Estimates from a network trained on simulations for real and hypothetical materials

| formula | theory | remark | predicted optical band gap (Tauc) [eV] |
|---|---|---|---|
| amorphous germanium-antimony-tellurium (47 at.% Ge, 21 at.% Sb and 32 at.% Te) | ML-r2SCAN with HSE06's shift | a learned potential made the glass; this method failed a lab check | 0.31 |
| amorphous Ta69Ti25Sc6 oxide | ML-r2SCAN with HSE06's shift | a learned potential made the glass; this method failed a lab check | 4.40 |
| amorphous Zr64Y26Nb10 oxide | ML-r2SCAN with HSE06's shift | a learned potential made the glass; this method failed a lab check | 4.65 |
| a-Si24.2B11.9O58.7N5.1 | ML-r2SCAN with HSE06's shift | a learned potential made the glass; this method failed a lab check | 6.64 |